Predictions of a model fitted to DFT (not first-principles results)

At the ML-hybrid DFT (HSE06) level, Ca5Be3Tl4S10 in C2 shows a predicted bandgap energy of 2.55 eV.
At the ML-HSE06 + spin-orbit coupling level, In0.1875Ga0.8125As/Al0.375Ga0.625As on InP(110) (remark: this method failed a lab check) shows a ΔEv (first layer relative to the second layer) of 0.15 eV.
According to ML-HSE06 + spin-orbit coupling, AlAs0.3125P0.6875/GaP on In0.3125Ga0.6875P(001) (remark: this method failed a lab check) has a ΔEv (first layer relative to the second layer) of -0.49 eV.
According to ML-HSE06 on a learned potential's paths, vacancy-mediated hydrogen self-diffusion in C5H10N2O2 in P21/c (ion charge: 1, path: the easiest) has an activation barrier for hopping of 0.55 eV.
According to ML-DFT (r2SCAN), a pair of Al_Nb and Nb_Al antisite defects in Nb3Al2N in P4132 (charge: 0) has an energy required to interchange two atoms on nearby lattice sites of 2.57 eV.
According to ML-DFT (r2SCAN), ZnSi2P3 in Imm2 has a Drude plasma energy ħΩ_p of 3.83 eV.
At the ML-hybrid DFT (HSE06) level, Mg3Ir in Pm-3m shows a predicted bandgap energy of 0.00 eV.
According to an ML model of a dielectric-dependent hybrid + spin-orbit coupling, KTa0.25Sb0.75O3/KTaO3 on PbGeO3(001) (remark: this method failed a lab check) has a ΔEc (second layer relative to the first layer) of 0.41 eV.
At the ML-r2SCAN+U+rVV10 level, Mn10TlIn7Cl28 in Cm shows a ΔHf of -1.37 eV per atom.
At the ML-r2SCAN+rVV10 with HSE06 band edges level, a Nd_Cd center in Cd2SnSiAs4 in I-4 (remark: further charges may be stable; 4f levels left out) shows a charge-state transition level (+1/0) referenced to the VBM of 0.88 eV.
According to ML-r2SCAN+rVV10 with HSE06 band edges, a bismuth stannate (110) [Fd-3m]/RbDyO2(0001) [R-3m] junction (remark: 4f levels left out) has a ΔEv (film relative to the substrate) of -1.91 eV.
At the ML-hybrid DFT (HSE06) level, MgZnBeO3 in P21 shows an optical dielectric constant of 3.10.
At the ML-DFT (r2SCAN) level, RaVO3 in P-3m1 shows a shear modulus of elasticity of 59 GPa.
According to ML-r2SCAN+rVV10, Ba2LaYS4 in P2/m has a ΔHf of -2.39 eV per atom.
According to ML-DFT (r2SCAN), a (100)-oriented LiLa5 surface in Pmma has a DFT-r2SCAN adsorption energy of atomic hydrogen of -0.96 eV.
According to ML-DFT (r2SCAN), the (011) surface of Au5Ga3 in Pmma has a surface energy per unit area of 0.65 J/m2.
At the ML-DFT (r2SCAN) level, N-doped Co at 600 K shows a ΔG_seg at grain boundaries of -0.63 eV.
At the ML-r2SCAN+rVV10 level, amorphous Mo71Si29 oxide (remark: a learned potential made the glass) shows a mass density (ρ) of 3.95 g/cm3.
According to ML-DFT (r2SCAN), NbSi3 on top of a-SiO2 (remark: a learned potential made the glass) has a work of adhesion Wad for rigid separation of 0.53 J/m2.
At the ML-DFT (r2SCAN) level, Li-doped Cu at 900 K shows a ΔG_seg at grain boundaries of -0.23 eV.
At the ML-r2SCAN+U level, a (100)-oriented Sr3Mn2O7 surface in Cmc21 (from the bulk band edges) shows an ionisation energy of 3.85 eV.
According to ML-hybrid DFT (HSE06), a Ti_Nb center in NbTcS4 in Pm (remark: further charges may be stable) has a charge-state transition level (0/-1) referenced to the VBM of 0.07 eV.
At the ML-DFT (r2SCAN) level, Nb3CoAl2C in Fd-3m shows a Drude plasma energy ħΩ_p of 1.89 eV.
According to an ML model of the study of adsorption in HSE06 (starting from r2SCAN's structures), a (201)-oriented RuSeS surface in P213 has an E_ads of CO (HSE06) of -1.68 eV.
At the ML-r2SCAN, from the Fermi surface level, Sr2RuGa in R3m shows an average plasma frequency ωp of 3.30 eV.
According to ML-r2SCAN with HSE06 band edges, Pd on S's site in Sm2Ti2O5S2 in I4/mmm (in the growth that favours it most) (remark: further charges may be stable) has a formation energy with the Fermi level at midgap of 1.80 eV.
At the ML-DFT (r2SCAN) level, I in Pt at 600 K shows a ΔG_seg at grain boundaries of -1.03 eV.
According to ML-hybrid DFT (HSE06), a V_Si center in MgAl2SiSb4 in I-42m (remark: further charges may be stable) has a charge-state transition level (0/-1) referenced to the VBM of 0.91 eV.
According to ML-DFT (r2SCAN), amorphous Si39Al51H10 at 2.310 g/cm³ (remark: a learned potential made the glass) has a static dielectric constant ε0 of 16.6.
At the ML-HSE06 on a learned potential's paths level, vacancy-mediated chlorine self-diffusion in Tm5O4(SeO3)2Cl3 in C2/m (ion charge: -1, path: the easiest) shows an activation barrier for hopping of 0.84 eV.
According to ML-DFT (r2SCAN), melt-quenched amorphous W0.33K0.29Ca0.23Si0.15O1.67 (remark: a learned potential made the glass) has a static dielectric constant ε0 of 8.5.
At the ML-hybrid DFT (HSE06) level, a P_Si center in Cu2CdSiSe4 in Pmn21 (remark: further charges may be stable) shows a charge-state transition level (+1/0) referenced to the VBM of 1.14 eV.